Calculated results with some random noise added

compound & space group & system & functional & remark & (0/-1) acceptor level below the conduction band [eV] \\
\hline
diamond cubic Si & Fd-3m & Pt on Si's site next to interstitial C & approximate HSE & Pt_Si–C_i(0) can rearrange into a lower defect; the host may rearrange around Pt_Si–C_i(0); Pt_Si–C_i can rearrange into a lower defect & 0.05 \\
beta-gallium oxide & C2/m & complex formed by Al substituting for Ga and Li substituting for Ga & approximate HSE & - & 3 \\